Estimates, from a fitted model

Columns: ML-estimated band-gap energy [electronvolts]; ML-estimated melting temperature [K]; ML-estimated enthalpy of formation [eV atom⁻¹]
TlP3Se2O12 is 4.50, 795, -1.7
Cu₁.₇₂Ag₀.₂₈ZnSiS₄ is 3.01, 1332, -0.71
Os₀.₀₈Ru₀.₉₂Ge is 0.16, 1707, -0.32
Zn₀.₄Cu₀.₆O is 1.77, 1466, -1.1
Sr₂HfTe₂S₂ is 1.11, 1659, -1.9
Sr₂Y₇V₆Bi₃O₃₂ is 2.84, 1691, -3.0
MnC₇H₃S₀.₀₆O₂.₉₄ is 2.97, 691, -0.45
KCoCuP₂O₈ is 2.41, 1274, -2.1
SbAg₄BrF₁₀ (P2₁/c) is 2.66, 673, -1.6
V₀.₀₁Cr₀.₉₉SO₄Cl (C2/c) is 2.96, 1092, -1.7
Al₁.₂₄Ga₀.₇₆HgSe₄ is 2.32, 1233, -0.76
CuI₃O₉ is 2.54, 680, -0.39
BaLaAgSe₂.₂₅S₀.₇₅ is 2.30, 1537, -1.8
Li₂Zr₃Ga₂GeSe₁₂ is 1.75, 1167, -1.2
Na3PO4 is 6.14, 1372, -2.5
K9B3SbAs7 is 1.65, 885, -0.43
Nd₁₀S₁₄O is 2.68, 1886, -2.5
Ba₃Cu₂Se₅ is 1.39, 1306, -1.5
La1.6Ce0.4CrO6 is 2.26, 1764, -3.0
Rb₂TeBr₃.₄₂Cl₂.₅₈ is 2.15, 902, -1.3
C₄Cl₂H₁₀NPTe is 3.07, 434, -0.17
Ba₁₂Ge₁₇(Al₄S₂₉)₂ is 3.30, 1250, -1.3
Ir₀.₉₈Rh₀.₀₂Br₃ is 1.79, 745, -0.43
BaN₂MnO₅ is 2.98, 905, -1.3